Surrogate-model predictions

crystal; space group; system; method; result
wurtzite GaN; P63mc; In on the Ga site beside Hf substituting for Ga; estimated HSE06; binding energy (positive if they attract) (Hf_Ga(+1) + In_Ga(0) → Hf_Ga–In_Ga(+1)) 0.02 eV
monoclinic ZrO2; -; 1NN complex of substitutional Ni on the Zr site with one Be atom in place of a host Zr atom; surrogate HSE06; binding energy (positive if they attract) (Fermi level at the conduction band's bottom) -0.46 eV